1L-BiOCl contacted by TaS2
functional: ML-r2SCAN+rVV10 with HSE06 band edges
remark: this method failed a lab check
electron barrier: 1.42 eV

orthorhombic ORuAl4 [Pmma, no. 51]
functional: ML-r²SCAN
plasma frequency: 3.39 eV

YGa2 contact on InAlP2 (110)
functional: ML-r2SCAN with HSE06 band edges
remark: this method failed a lab check
electron barrier: 0.93 eV

Pd2Ga contact on CdS (000-1)
functional: ML-r²SCAN
interface energy: 0.92 J/m²